Estimates from a network trained on simulations for possibly hypothetical materials

ML-HSE06 with spin–orbit coupling predicts that Cd0.5625Mg0.4375S0.5Se0.5/Al0.625Ga0.375As0.375Sb0.625 on InP(001) (remark: this method failed a lab check) has a hole barrier from the first layer into the second of -1.82 eV.